Within ML-DFT-r2SCAN, BaPt4Ga4 (I4/m) is found to have a C11 of 134 GPa.

CuMgO2 (C2/m) was studied in ML-r2SCAN+U, where its C11 equals 278 GPa.

La2GaY2Ge (P2/m) was studied in ML-DFT-r2SCAN, where its C11 equals 88 GPa.

TbAlSe2O (I-4) was studied in ML-DFT-r2SCAN, where its C11 equals 132 GPa.

U9NbAl2B6C3 (Cmcm) was studied in ML-DFT-r2SCAN, where its C11 equals 268 GPa.

La3Pd2Ag3 (P-62m) was studied in ML-DFT-r2SCAN, where its C11 equals 97 GPa.

Within ML-DFT-r2SCAN, YMnNi5 (P4/mmm) is found to have a C11 of 203 GPa.

Within ML-DFT-r2SCAN, HfZrOsGe2 (C2/m) is found to have a C11 of 279 GPa.

Bi2WO7 (I4mm) was studied in ML-r2SCAN+rVV10, where its C11 equals 273 GPa.

Within ML-DFT-r2SCAN, Y2CuSnGe (Pmmn) is found to have a C11 of 145 GPa.

Within ML-DFT-r2SCAN, CaIrAl4Si2 (P4/mmm) is found to have a C11 of 180 GPa.

Within ML-r2SCAN+U, CuVF5 (C2/c) is found to have a C11 of 140 GPa.

Within ML-DFT-r2SCAN, Co5Te6 (C2/m) is found to have a C11 of 118 GPa.

Within ML-DFT-r2SCAN, Zr5As3 (P63/mcm) is found to have a C11 of 224 GPa.

Within ML-DFT-r2SCAN, Ga8Sb7N (F-43m) is found to have a C11 of 88 GPa.

Within ML-DFT-r2SCAN, YCu3Ge5Au (P-3m1) is found to have a C11 of 154 GPa.